Approximate values: calculated results with some random noise added.

Based on approximate r2SCAN+rVV10, the work of separation for a film of Ti(0001) on CoSi$_2$(111) is estimated at about 4.3 J/m².
The value we adopt for the approximate r2SCAN+rVV10 work of separation of a film of CaSnF$_6$(01$\bar{1}$2) on AgAlS$_2$(110) is 0.33 J/m².
Property: work of separation; system: a film of LiZn(100) on PbS(100) (remark: this method failed a lab check: work of separation); approximate r2SCAN+rVV10 value: 0.39 J/m².
For the work of separation for a film of Pd(100) on Ag$_3$AsS$_3$(11$\bar{2}$0) (remark: this method failed a lab check: work of separation), the approximate r2SCAN+rVV10 value is 2.24 J/m².
Approximate r2SCAN+rVV10 work of separation for Fd-3m HfW2(110) on Fm-3m Cs2PbCl6(110) (remark: this method failed a lab check: work of separation): 1.52 J/m².
Modelling a film of Nb(100) on Fe$_3$Al$_2$Si$_4$(021) with approximate r2SCAN+rVV10, one finds that the work of separation is about 4.9 J/m².
Applied to a film of AlAs(110) on AgI(110), approximate r2SCAN+rVV10 gives the work of separation as 0.03 J/m².
In approximate r2SCAN+rVV10, the work of separation associated with a film of monoclinic Al$_2$O$_3$(100) on NbBO$_4$(110) is 0.44 J/m².
We consider a film of Ir$_2$P(100) on Ta$_2$N(0001), for which the approximate r2SCAN+rVV10 work of separation is about 6.84 J/m².
As for P63/mmc NbSe2(0001) on Pm-3m NbIr3(111), the work of separation with approximate r2SCAN+rVV10 comes out at about 2.1 J/m².
Turning to Ti(0001) in contact with ZrSiO$_4$(100) (remark: this method failed its lab check), the approximate r2SCAN+rVV10 work of separation amounts to 2.24 J/m².
Applied to a film of BaS$_3$(001) on SrZrN$_2$(10$\bar{1}$4), approximate r2SCAN+rVV10 gives the work of separation as 0.7 J/m².
As for a film of SiO$_2$(001) (P4$_1$2$_1$2) on YAlO$_3$(100), the work of separation with approximate r2SCAN+rVV10 comes out at about 1.8 J/m².
For Pnma LaGaO3(100) on Fm-3m HgF2(110), we find the approximate r2SCAN+rVV10 work of separation to be about 1.86 J/m².
With the approximate r2SCAN+rVV10 functional, the work of separation for In(101) in contact with MoN(10$\bar{1}$0) works out to about 1.31 J/m².
